Approximate values from a learned model.

CuScTe2 in I-42d, point defect Vac_Te by ML-DD-RSH-CAM (remark: further charges may be stable) → acceptor ionization energy (-/0) 1.72 eV
CdSe in F-43m, Li on Cd's site by ML-DFT-HSE06 (remark: further charges may be stable) → acceptor ionization energy (-/0) 0.07 eV
ordered W0.875Mo0.125Se2 in P-6m2, point defect Vac_W by ML-r2SCAN+rVV10 with HSE06 band edges (remark: further charges may be stable) → acceptor ionization energy (-/0) 0.53 eV
Sr2Y2Se5 in C2/m, point defect Vac_Y by ML-DFT-HSE06 (remark: further charges may be stable) → acceptor ionization energy (-/0) 0.71 eV